# Values estimated by a neural network for materials that may not exist

When Ti4GeSi3 [Pm] is calculated with ML-r2SCAN, the imaginary part of the interband dielectric function at 3 eV is 13.
We ran ML-r2SCAN on Al3Cd2PdSc2Zr [Amm2] and found that its imaginary part of the interband dielectric function at 3 eV is 12.
We ran ML-r2SCAN+rVV10 on S2Sb3TeY6 [C2/m] and found that its imaginary part of the interband dielectric function at 3 eV is 8.
When Ac2AgAu [P-3m1] is calculated with ML-r2SCAN+rVV10, the imaginary part of the interband dielectric function at 3 eV is 5.5.
We ran ML-r2SCAN on Mg2Ni6Ta [Fm-3m] and found that its imaginary part of the interband dielectric function at 3 eV is 15.
When Al11La3 [Immm] is calculated with ML-r2SCAN, the imaginary part of the interband dielectric function at 3 eV is 17.
When SnTlY [Cmcm] is calculated with ML-r2SCAN, the imaginary part of the interband dielectric function at 3 eV is 14.
When Mo2Os5Th3 [P-1] is calculated with ML-r2SCAN, the imaginary part of the interband dielectric function at 3 eV is 23.
We ran ML-r2SCAN on In5IrRh4 [P4/mmm] and found that its imaginary part of the interband dielectric function at 3 eV is 10.
When BaInMgN [Cmcm] is calculated with ML-r2SCAN+rVV10, the imaginary part of the interband dielectric function at 3 eV is 9.
When Mg2NZn2 [C2/c] is calculated with ML-r2SCAN, the imaginary part of the interband dielectric function at 3 eV is 12.
We ran ML-r2SCAN on Mn2Cr6Ga7Si3Pt6 [F-43m] and found that its imaginary part of the interband dielectric function at 3 eV is 17.
When Cu6In6La [Immm] is calculated with ML-r2SCAN, the imaginary part of the interband dielectric function at 3 eV is 14.
We ran ML-r2SCAN on NiPrSi2 [Cmc21] and found that its imaginary part of the interband dielectric function at 3 eV is 14.
When NaSeTe2Zr2 [F-43m] is calculated with ML-r2SCAN+rVV10, the imaginary part of the interband dielectric function at 3 eV is 6.7.
We ran ML-r2SCAN on PuCoAg5Pd9 [P-43m] and found that its imaginary part of the interband dielectric function at 3 eV is 12.
When ScCa4 [I4/m] is calculated with ML-r2SCAN, the imaginary part of the interband dielectric function at 3 eV is 2.9.
When ZrNi5Ga4 [P4/mmm] is calculated with ML-r2SCAN, the imaginary part of the interband dielectric function at 3 eV is 10.
When Mn6NbTb2Zr [Cmcm] is calculated with ML-r2SCAN, the imaginary part of the interband dielectric function at 3 eV is 14.
We ran ML-r2SCAN on BaIrMg4Pd2 [R-3m] and found that its imaginary part of the interband dielectric function at 3 eV is 7.7.
We ran ML-r2SCAN+rVV10 on Ba4Cl4S [C2/m] and found that its imaginary part of the interband dielectric function at 3 eV is 0.19.
We ran ML-r2SCAN+rVV10 on BiMg2Pd [P4/mmm] and found that its imaginary part of the interband dielectric function at 3 eV is 6.9.
We ran ML-r2SCAN on Co3Ga3LaRu5Ta6 [P6/mmm] and found that its imaginary part of the interband dielectric function at 3 eV is 23.
We ran ML-r2SCAN on Ca3Mg9Nb2Ni9 [P-1] and found that its imaginary part of the interband dielectric function at 3 eV is 12.
When Co3GaCu12 [P4/mmm] is calculated with ML-r2SCAN, the imaginary part of the interband dielectric function at 3 eV is 9.
We ran ML-r2SCAN on CuIr4La [P-6m2] and found that its imaginary part of the interband dielectric function at 3 eV is 16.
We ran ML-r2SCAN on AuCrNiZn [F-43m] and found that its imaginary part of the interband dielectric function at 3 eV is 13.
When FeInIr2Sc4 [R-3m] is calculated with ML-r2SCAN, the imaginary part of the interband dielectric function at 3 eV is 12.
We ran ML-r2SCAN on Mg7Rh4 [P212121] and found that its imaginary part of the interband dielectric function at 3 eV is 11.
When Zr2CuSb [Cmcm] is calculated with ML-r2SCAN, the imaginary part of the interband dielectric function at 3 eV is 13.
When Al2GdPd2Yb [Pnma] is calculated with ML-r2SCAN, the imaginary part of the interband dielectric function at 3 eV is 9.
When Ag3Ru4Sb [R-3m] is calculated with ML-r2SCAN, the imaginary part of the interband dielectric function at 3 eV is 16.